Estimated by a model fitted to DFT

Within estimated r2SCAN+rVV10, I4/mmm Sr2ZnN2(001) on P-4m2 AlInP2(100) [zincblende (110)] is found to have a work of interfacial separation of 1.1 J m⁻².

Within estimated r2SCAN+rVV10, the orthorhombic TiSi(001)/tetragonal CdGeAs2(110) interface (remark: this method failed a lab check: work of separation) is found to have a work of interfacial separation of 1.6 J m⁻².